Machine-learning estimates, not calculations

According to surrogate r2SCAN+rVV10, monoclinic Nb₆C₅(111̄) deposited on tetragonal NbIr(101) has a W_sep of 3.74 J/m2.